{"formula": "intermetallic RhMg2Sn6", "sg": "R3m, No. 160", "xc": "ML-r2SCAN meta-GGA", "ΔEf [eV atom⁻¹]": -0.12}
{"formula": "intermetallic Sc2Ni4Zn3Sn", "sg": "Pc, No. 7", "xc": "ML-r2SCAN meta-GGA", "estimated electronic band gap [eV]": 0.00}